ML estimates for real and hypothetical materials:

Task: estimate the ML-r2SCAN result for Rb$_2$Li$_2$AlF$_7$ in P4bm.
Answer: maximum ω$_{LO}$(Γ) 701 cm^-1

Task: estimate the ML-r2SCAN+U result for CrPO4 in Cmcm.
Answer: maximum ω$_{LO}$(Γ) 1206 cm^-1